compound; space group; functional; refractive index at 589 nm
LaTiSbS6; Cmc21; ML-r²SCAN+rVV10 shifted to the HSE06 gap; 3.5
magnesium bismuth bromide MgBi2Br6; C2/m, No. 12; ML-r²SCAN+rVV10 shifted to the HSE06 gap; 2.4